compound; space group; system; theory; remark; result
BL CrI₃ (SG #12); -; -; ML-r2SCAN+rVV10; this method failed a lab check; energy per unit area required to separate the layers 0.212 J m-2
monoclinic PbTiBa₄O₈; P2₁; O vacancy hopping, ion charge: -2, path: the easiest; ML-HSE06 on a learned potential's paths; -; activation energy for migration 0.53 eV
Ag(111)/Mo₂B(101) stack; -; -; ML-r2SCAN+rVV10; this method failed a lab check; reversible work per unit area to separate the interface into two free surfaces 2.74 J m-2
Al₂O₃ with a Sr₃Ta metal gate; -; -; ML-r2SCAN; "a learned potential made the glass; this method failed a lab check"; EWF 3.27 eV
non-crystalline Si₀.₃₉Y₀.₃₆Al₀.₂₅Ox; -; -; ML-r2SCAN; a learned potential made the glass; dielectric constant κ (static) 9.8
amorphous Zn76W12In12 oxide; -; -; ML-r2SCAN; a learned potential made the glass; dielectric constant κ (static) 14.9
cubic CrGe; P2₁3; -; ML-r2SCAN; -; orientation-averaged linear expansion coefficient α(300 K) 23.0 10⁻⁶/K
NbTe₄Ge bilayer; -; -; ML-r2SCAN+rVV10; this method failed a lab check; energy per unit area required to separate the layers 0.345 J m-2